Predictions of a model fitted to DFT (not calculations)

Ir3Re on amorphous Al2O3 with 4.5 O/nm² between them by ML-r²SCAN (remark: a learned potential made the glass; this method failed a lab check) => effective work function 5.64 eV